Machine-learning estimates, not calculations

crystal  symmetry  system  theory  result
HfZrO4  Pc  N on O's site next to a vacancy of Zr, an ordered alloy  ML-estimated HSE06  binding energy (positive if they attract) (N_O(+1) + v_Zr(-1) → N_O–v_Zr(0)) 4.45 eV
cubic AsGa  -  hydrogen in an interstitial position neighboring a lithium-for-gallium substitution  estimated HSE06  binding energy (positive if they attract) (Fermi level at the valence band's top) 1.02 eV
tetragonal O₃SrTi  -  fluorine-for-oxygen substitution neighboring a chlorine-for-oxygen substitution  ML-HSE06  binding energy (positive if they attract) (Cl_O(+1) + F_O(+1) → Cl_O–F_O(+2)) -0.09 eV
4H-SiC  P63mc  Ti on Si's site next to interstitial Fe  surrogate HSE06  binding energy (positive if they attract) (Ti_Si(0) + Fe_i(+1) → Ti_Si–Fe_i(+1)) 0.53 eV
α-Al₂O₃  -  carbon in an interstitial position neighboring a nitrogen-for-oxygen substitution  ML-estimated HSE06  binding energy (positive if they attract) (Fermi level at mid-gap) 1.97 eV
bixbyite In2O3  Ia-3  Si on In's site next to interstitial K  ML-estimated HSE06  binding energy (positive if they attract) (Si_In(+1) + K_i(+1) → Si_In–K_i(+2)) 0.1 eV
tungstenite (S₂W)  P6₃/mmc, No. 194  tantalum-for-tungsten substitution neighboring a rhenium-for-tungsten substitution  ML-predicted HSE06  binding energy (positive if they attract) (Re_W(+1) + Ta_W(-1) → Re_W–Ta_W(0)) 0.43 eV
rhombohedral AlLaO₃  -  scandium-for-aluminum substitution neighboring an arsenic-for-lanthanum substitution  ML-HSE06  binding energy (positive if they attract) (between neutral defects) 0.34 eV
HfO2  Pca21  W on Hf's site next to interstitial K  ML-predicted HSE06  binding energy (positive if they attract) (W_Hf(+2) + K_i(+1) → W_Hf–K_i(+3)) 0.05 eV
monoclinic Ga₂O₃  -  sodium in an interstitial position neighboring a tellurium-for-oxygen substitution  ML-predicted HSE06  binding energy (positive if they attract) (Fermi level at mid-gap) 0.2 eV
wurtzite GaN  P6₃mc, No. 186  chlorine in an interstitial position neighboring an aluminum-for-gallium substitution  ML-predicted HSE06  binding energy (positive if they attract) (Al_Ga(0) + Cl_i(-1) → Al_Ga–Cl_i(-1)) 0.33 eV
rutile SnO2  P42/mnm  vacancy of Sn next to interstitial Co  estimated HSE06  binding energy (positive if they attract) (v_Sn(0) + Co_i(+3) → v_Sn–Co_i(+3)) 2.4 eV
diamond-cubic Ge  -  iron in an interstitial position neighboring tellurium at a substitutional site  ML-predicted HSE06  binding energy (positive if they attract) (Fermi level at mid-gap) -0.04 eV
zinc-blende InP  F-43m  Al on In's site next to C on P's site  ML-predicted HSE06  binding energy (positive if they attract) (Fermi level at the conduction band's bottom) -0.08 eV
BN  F4̄3m, No. 216  titanium-for-boron substitution neighboring a chlorine-for-nitrogen substitution  estimated HSE06  binding energy (positive if they attract) (Fermi level at the conduction band's bottom) 1.9 eV
Si-I  -  manganese in an interstitial position neighboring chromium in an interstitial position  ML-estimated HSE06  binding energy (positive if they attract) (Cr_i(+1) + Mn_i(0) → Cr_i–Mn_i(+1)) 0.94 eV
monoclinic O₂Zr  P2₁/c, No. 14  copper in an interstitial position neighboring an indium-for-zirconium substitution  ML-predicted HSE06  binding energy (positive if they attract) (Fermi level at the host's own trapped hole's level) 0.23 eV
romarchite (OSn)  -  tin vacancy neighboring a tantalum-for-tin substitution  surrogate HSE06  binding energy (positive if they attract) (Ta_Sn(+1) + v_Sn(-2) → Ta_Sn–v_Sn(-1)) 0.69 eV
alpha-quartz O₂Si  -  hydrogen in an interstitial position neighboring an oxygen vacancy  ML-estimated HSE06  binding energy (positive if they attract) (between neutral defects) 1.08 eV
rutile O₂Ti  -  germanium-for-titanium substitution neighboring a barium-for-titanium substitution  ML-estimated HSE06  binding energy (positive if they attract) (Ba_Ti(+1) + Ge_Ti(0) → Ba_Ti–Ge_Ti(+1)) 0.35 eV
CuAu-type In₀.₅Ga₀.₅As  -  hydrogen in an interstitial position neighboring a germanium-for-indium substitution, ordered alloy  ML-estimated HSE06  binding energy (positive if they attract) (between neutral defects) 0.16 eV
GaInO₄Zn  P2/m, No. 10  silicon-for-zinc substitution neighboring a lanthanum-for-zinc substitution, ordered alloy  ML-estimated HSE06  binding energy (positive if they attract) (between neutral defects) -0.37 eV
rutile GeO₂  P4₂/mnm, No. 136  lithium-for-germanium substitution neighboring a fluorine-for-oxygen substitution  estimated HSE06  binding energy (positive if they attract) (F_O(+1) + Li_Ge(-2) → F_O–Li_Ge(-1)) 1.82 eV
zinc-blende Si₀.₅Ge₀.₅  F4̄3m, No. 216  silicon vacancy neighboring an indium-for-germanium substitution, ordered alloy  surrogate HSE06  binding energy (positive if they attract) (Fermi level at the valence band's top) 1.43 eV